Estimated by a model fitted to DFT

Compound  Functional  Remark  Work per unit area to separate the interface into two free surfaces [J m-2]
Pt(110)/Sr3Sn2O7(100)  ML-estimated r2SCAN+rVV10  this method failed a lab check: work of separation  1.42